Calculated results with some random noise added

bixbyite In2O3, first-neighbour pair formed by substitutional Zr on the In site and interstitial F by approximate HSE06 (remark: F_i(+1) can rearrange into a lower defect; F_i can rearrange into a lower defect) -> equilibrium binding energy at the host's own trapped hole's level 0.63 eV
4H-SiC, C interstitial beside substitutional Si on the C sublattice by approximate HSE06 -> binding energy, neutral complex from neutral partners 1.32 eV